About these data: all values are estimated by a machine-learned model of the named method and are neither calculated nor measured. Some random noise has been added.

Q: What is the ML-DFT-r2SCAN interfacial dopant segregation energy for substitutional tellurium on the Si site at the interface that SiGe(110) forms with HfIr$_3$ (relaxed from COD 1522740) (remark: an idealized interface)? A: -2.0 eV.
For chlorine at an interstitial site sitting between the HfSi$_2$ film and the SiGe(001) surface (remark: an idealized interface), the interface segregation energy expected from ML-DFT-r2SCAN is about -4.19 eV.
The ML-DFT-r2SCAN functional places the segregation energy (best interface site versus semiconductor bulk, negative values favour pile-up) for one boron atom in an interstitial position located at the Si(111)/W boundary (remark: an idealized interface) at about -4.2 eV.
For the interfacial segregation energy (energy at the preferred interface site, taking the semiconductor interior as zero) of the Te_Si substitutional defect at the interface between Co (hcp) and SiGe(110) (remark: an idealized interface), ML-DFT-r2SCAN yields -1.6 eV.
Our ML-DFT-r2SCAN estimate of the segregation energy (dopant energy at the best interface site minus that inside the semiconductor) for iron at an interstitial site placed at the La$_5$Si$_3$-on-Si(001) interface (remark: an idealized interface) is -1.76 eV.
ML-DFT-r2SCAN dopant segregation energy (positive if the dopant prefers the semiconductor interior to every interface site) for the carbon interstitial at the boundary between Si(001) and a film of Sn (white tin) (remark: an idealized interface): -0.3 eV.
Property: interface segregation energy; system: the zinc-on-Si substitution at the interface between amorphous HfSiO$_4$ and Si(001) (remark: an idealized interface; a learned potential made the glass); ML-DFT-r2SCAN value: 0.1 eV.
For interstitial ruthenium located at the SiGe(001)/OsO$_2$ (relaxed from COD 9007542) boundary (remark: an idealized interface), we find the ML-DFT-r2SCAN dopant segregation energy (best interface site relative to the semiconductor interior, negative if the interface is preferred) to be about -0.99 eV.
Within ML-DFT-r2SCAN, the interfacial segregation energy (energy at the preferred interface site, taking the semiconductor interior as zero) for nitrogen substituting for Si at the plane of contact between YSe and Si(001) (remark: an idealized interface) comes to -1.99 eV.
For the interfacial segregation energy (energy at the preferred interface site, taking the semiconductor interior as zero) for tellurium substituting for Si in the interfacial region of YGa$_6$/SiGe(001) (remark: an idealized interface), the ML-DFT-r2SCAN value is -0.61 eV.
[ML-DFT-r2SCAN] The best-site segregation energy for the Na_i defect at the plane of contact between Hf$_3$Si$_2$ (U3Si2 type) and Si(001) (remark: an idealized interface) is about -1.3 eV.
In the case of interstitial niobium at the boundary between Si(111) and a film of Os (remark: an idealized interface), the segregation energy per dopant atom from ML-DFT-r2SCAN is -2.6 eV.
Note that the ML-DFT-r2SCAN dopant segregation energy (positive if the dopant prefers the semiconductor interior to every interface site) for the V$_3$Pt/Si(111) interface with substitutional phosphorus on the Si site (remark: an idealized interface) is about -0.8 eV.
Result for interstitial platinum at the boundary between SiGe(110) and a film of ScGa (relaxed from COD 2310243) (remark: an idealized interface), ML-DFT-r2SCAN level, dopant segregation energy (best interface site relative to the semiconductor interior, negative if the interface is preferred): -2.27 eV.
The interfacial segregation energy obtained with ML-DFT-r2SCAN for an interstitial iron atom at the boundary between Si(111) and a film of Nb$_3$Ge (remark: an idealized interface) is about -3.1 eV.
Density functional theory with ML-DFT-r2SCAN puts the dopant segregation energy (positive if the dopant prefers the semiconductor interior to every interface site) for interstitial carbon at the interface of WSi$_2$ on Si(001) (remark: an idealized interface) at -2.3 eV.
For the dopant segregation energy of a substitutional magnesium atom at the interface that Si(001) forms with alpha-FeSi$_2$ (remark: an idealized interface), ML-DFT-r2SCAN yields -3.94 eV.
In this work, the minimum segregation energy (interface minus semiconductor interior, at the most favourable site) for the lithium interstitial at the plane of contact between amorphous La$_{0.6}$Al$_{0.4}$O$_{1.5}$ and Ge(001) (remark: an idealized interface; a learned potential made the glass) at the ML-DFT-r2SCAN level is -2.22 eV.
